Estimated by a model fitted to DFT

## MgO (Fm-3m), Te interstitial migration, rock-salt, doubly positive
ML-r2SCAN results
migration barrier: 1.86 eV

## alpha-Al2O3 (R-3c), Ca on Al's site next to Li on Al's site
estimated HSE06 results
binding energy (positive if they attract) (Ca_Al(0) + Li_Al(0) → Ca_Al–Li_Al(0)): 1.48 eV

## zinc-blende GaSb (F-43m), C on Ga's site next to Ga on Sb's site
surrogate HSE06 results
binding energy (positive if they attract) (C_Ga(+1) + Ga_Sb(-2) → C_Ga–Ga_Sb(-1)): 1 eV

## SiC (P6₃mc), As interstitial migration, 4H, triply positive
estimated HSE06 results
migration barrier: 2.63 eV

## rhombohedral LaAlO3 (R-3c), vacancy of O next to interstitial vanadium (V, which isn't a vacancy)
ML-estimated HSE06 results
remark: shallow levels aren't counted
transition level above valence band (+2/+1): 3.6 eV

## 2H-WS₂ (P6₃/mmc), (V_W–B_W) defect complex
surrogate HSE06 results
binding energy (positive if they attract) (B_W(0) + v_W(0) → B_W–v_W(0)): 1.3 eV

## monoclinic HfO2 (P21/c), Y on Hf's site next to interstitial vanadium (V, which isn't a vacancy)
estimated HSE06 results
remark: shallow levels aren't counted
transition level above valence band (+2/+1): 2.66 eV

## AlAs (F-43m), S migration by the vacancy mechanism, zinc-blende, on As's site, paired with a vacancy of As, charge -1
ML-r2SCAN results
migration barrier: 2.6 eV

## HfZrO4 (Pc), Zn on Zr's site next to interstitial O, an ordered alloy
surrogate HSE06 results
binding energy (positive if they attract) (Zn_Zr(0) + O_i(+2) → Zn_Zr–O_i(+2)): 1.41 eV

## zircon (ZrSiO₄), (Te_O–Al_Si) defect complex
surrogate HSE06 results
remark: shallow levels aren't counted
transition level above valence band (+1/0): 2.28 eV

## ZnO (P6₃mc), Co interstitial migration, wurtzite, singly positive
ML-r2SCAN results
migration barrier: 0.8 eV

## wurtzite GaN (P6₃mc), (V_Ga–Ta_Ga) defect complex
estimated HSE06 results
remark: shallow levels aren't counted
transition level above valence band (+2/+1): 0.34 eV

## zinc-blende SiGe (F-43m), P on Si's site next to Sn on Si's site, an ordered alloy
estimated HSE06 results
binding energy (positive if they attract) (Fermi level at mid-gap): 0.03 eV

## C (Fd-3m), Zn interstitial migration, diamond-cubic, doubly positive
ML-estimated HSE06 results
migration barrier: 1.38 eV

## InP (F-43m), He interstitial migration, zinc-blende, doubly positive
ML-predicted r2SCAN results
migration barrier: 1 eV

## alpha-quartz SiO2 (P3221), Be on Si's site next to Zr on Si's site
ML-predicted HSE06 results
binding energy (positive if they attract) (Be_Si(-1) + Zr_Si(0) → Be_Si–Zr_Si(-1)): 0.57 eV

## cubic Sc₂O₃, (W_Sc–Ca_Sc) defect complex
ML-predicted HSE06 results
binding energy (positive if they attract) (Ca_Sc(-1) + W_Sc(+1) → Ca_Sc–W_Sc(0)): 0.39 eV

## ZrO₂ (P2₁/c), S interstitial migration, monoclinic, net charge 0
surrogate r2SCAN results
migration barrier: 1.8 eV

## zinc-blende GaP (F-43m), interstitial Cl next to interstitial Fe
ML-HSE06 results
remark: shallow levels aren't counted
transition level above valence band (+1/0): 0.93 eV

## YOF (R-3m), N interstitial migration, rhombohedral, singly positive
ML-r2SCAN results
migration barrier: 1.47 eV

## diamond cubic Si (Fd-3m), interstitial Co next to interstitial Fe
surrogate HSE06 results
binding energy (positive if they attract) (Fermi level at mid-gap): 0.12 eV

## cuprite (Cu₂O), (V_Cu–Si_O) defect complex
estimated HSE06 results
remark: shallow levels aren't counted
transition level above valence band (0/-1): 1.17 eV

## ZnSe (F-43m), Cr interstitial migration, zinc-blende, doubly positive
ML-predicted HSE06 results
migration barrier: 0.77 eV

## beta-Si3N4 (P63/m), Sc on Si's site next to Sn on Si's site
ML-HSE06 results
remark: shallow levels aren't counted
transition level above valence band (-1/-3): 4.59 eV